Ti4Cu3Pt2 [#12] / ML-r²SCAN / product of resistivity and electron mean free path along the most favourable axis 16 ×10⁻¹⁶ Ω m²
ThAgGe2BiS8 [#146], calculated at 300 K / ML-r²SCAN / lattice thermal conductivity κL for 100 nm grains 0.5 W m-1 K-1
hexagonal Sr(0001)/rhombohedral InBO3(10-11) / ML-r2SCAN+rVV10 / interfacial dipole energy -1.0 eV
Ta2WO6 [#12] / ML-r2SCAN+rVV10 / solar-weighted absorptance of an optically thick sample 70 %